Neural-network predictions for possibly hypothetical materials (not simulated directly)

We ran ML-r²SCAN with HSE06 band edges on the Ge (001)/VNi2 interface (remark: this method failed a lab check) and found that its φ_Bn is 0.57 eV.

When V3Ir on c-BN(110) is calculated with ML-r²SCAN with HSE06 band edges (remark: this method failed a lab check), the φ_Bn is 3.01 eV.

We ran ML-r²SCAN with HSE06 band edges on the AlN (000-1)/ScAl3 interface (remark: this method failed a lab check) and found that its φ_Bn is 1.94 eV.

We ran ML-r²SCAN with HSE06 band edges on Ta2Co on ZnO(0001) (remark: this method failed a lab check) and found that its φ_Bn is -0.77 eV.

We ran ML-r²SCAN with HSE06 band edges on the GaN (000-1)/Ni4B3 interface (remark: this method failed a lab check) and found that its φ_Bn is 0.44 eV.

We ran ML-r²SCAN with HSE06 band edges on the InGaP2 (110)/ZrIr3 interface (remark: this method failed a lab check) and found that its φ_Bn is 0.75 eV.

We ran ML-r²SCAN with HSE06 band edges on the c-BN (110)/ZrW2 interface (remark: this method failed a lab check) and found that its φ_Bn is 3.19 eV.

We ran ML-r²SCAN with HSE06 band edges on the N-terminated diamond (001)/ScSi interface (remark: this method failed a lab check) and found that its φ_Bn is 3.37 eV.

When the SiGe (110)/MgRh interface is calculated with ML-r²SCAN with HSE06 band edges (remark: this method failed a lab check), the φ_Bn is 0.74 eV.

When the Cd2SeTe (001)/NbNi3 interface is calculated with ML-r²SCAN with HSE06 band edges (remark: this method failed a lab check), the φ_Bn is 0.11 eV.

We ran ML-r²SCAN with HSE06 band edges on the InGaAs2 (001)/NiAl interface (remark: this method failed a lab check) and found that its φ_Bn is -0.07 eV.

When the AlGaN2 (000-1)/InP3 interface is calculated with ML-r²SCAN with HSE06 band edges (remark: this method failed a lab check), the φ_Bn is 1.49 eV.

We ran ML-r²SCAN with HSE06 band edges on the Si (001)/Pd2B interface, with F segregation (remark: this method failed a lab check) and found that its φ_Bn is 0.59 eV.

We ran ML-r²SCAN with HSE06 band edges on VAu2 on Ge(111) (remark: this method failed a lab check) and found that its φ_Bn is 0.65 eV.

We ran ML-r²SCAN with HSE06 band edges on the AlN (000-1)/Au2Pb interface (remark: this method failed a lab check) and found that its φ_Bn is 3.73 eV.

We ran ML-r²SCAN with HSE06 band edges on the diamond (001)/TaPt3 interface (remark: this method failed a lab check) and found that its φ_Bn is 4.30 eV.